Estimated by a model fitted to DFT

1. TiAl3(001) deposited on W2C(010): ML-r2SCAN+rVV10 work of separation 4.5 J/m²
2. I4/mcm W2B(211) on I4/mcm W5Si3(110): ML-r2SCAN+rVV10 work of separation 5.2 J/m²